Note: every value here is a machine-learned estimate of the named method's result; none was calculated or measured. Some random noise has been added.

For the capture energy (drop in energy on adding one neutral interstitial to the neutral cluster) for the defect in silicon made by adding an extra F atom between lattice sites to the vacancy-dopant cluster TeV, the ML-predicted HSE06 value is 2.9 eV.
With the ML-predicted HSE06 functional, the interstitial trapping energy (energy before capture minus energy after, neutral charge states throughout) for the Mg2V cluster in silicon with the Al_i defect attached works out to 2.93 eV.
We consider the C interstitial with an interstitial Fe atom as its nearest neighbour in SiGe, ordered as zinc blende (the real alloy is random), for which the ML-predicted HSE06 pair dissociation energy (energy needed to split the neutral pair into isolated neutral defects) is 1.5 eV.
Within the ML-predicted HSE06 approximation, the binding energy (cost of moving the two defects far apart, all species neutral) for the Ni interstitial immediately neighbouring Sc at an interstitial site in SiGe (F-43m) takes the value about 1.03 eV.
We report the ML-predicted HSE06 pair stabilization energy (energy saved by combining two neutral defects into a neutral complex) for S on the Si sublattice as a nearest neighbour of the O-on-Si substitution in Si as about 2.5 eV.
With the ML-predicted HSE06 functional, the neutral complex binding energy for a single Zn interstitial in the first coordination shell of Te substituting for Ge in germanium works out to about 0.9 eV.
As for one Pt atom in an interstitial position as a nearest neighbour of the Pd interstitial in germanium, the neutral complex binding energy with ML-predicted HSE06 comes out at 1.35 eV.
As for germanium containing Hf substituting for Ge and a substitutional Li atom as nearest neighbours, the binding energy (neutral pair relative to its separate neutral parts, positive if bound) with ML-predicted HSE06 comes out at about 2.13 eV.
For the Ag-on-Ge substitution as a nearest neighbour of substitutional Zr on the Si site in SiGe, ordered as zinc blende (the real alloy is random), we find the ML-predicted HSE06 association energy (energy released on pairing, with all species neutral) to be 1.36 eV.
With ML-predicted HSE06, the defect-pair binding energy for a defect pair in germanium with Zn on the Ge sublattice next to Zr substituting for Ge (remark: all defects neutral) is 0.4 eV.
If you need the pair dissociation energy (energy needed to split the neutral pair into isolated neutral defects) for the Ag-on-Si substitution immediately neighbouring Na at a site normally held by Ge in SiGe, ordered as zinc blende (the real alloy is random), ML-predicted HSE06 gives 1.73 eV.
The binding energy (cost of moving the two defects far apart, all species neutral) that ML-predicted HSE06 assigns to one vanadium atom in an interstitial position and a substitutional Al atom side by side in germanium is 1.2 eV.
In the case of a complex of substitutional Cr on the Si site and the Ge monovacancy at nearest-neighbour separation in SiGe, the pair binding strength (energy by which the neutral pair lies below its separate neutral constituents) from ML-predicted HSE06 is 1.7 eV.
Question: For the vacancy-dopant cluster S2Ga2V in silicon, what is the total binding energy (fully separated minus clustered, neutral charge states throughout) in ML-predicted HSE06? Answer: 7.7 eV.
Note on the complex formed when one Na atom in an interstitial position joins the dopant-decorated vacancy Sn2V in Si (Fd-3m) (remark: all defects neutral): interstitial-to-cluster binding energy with ML-predicted HSE06 is 1.8 eV.
Density functional theory with ML-predicted HSE06 puts the interstitial trapping energy (energy before capture minus energy after, neutral charge states throughout) for germanium containing an extra Ag atom between lattice sites attached to a monovacancy with four Mg substituted in its first shell at 3.1 eV.
